Values estimated by a neural network:

formula	symmetry	case	functional	ionization potential [eV]
Al₂CdO₄	Ama2	(110) slab	ML-r²SCAN	6.78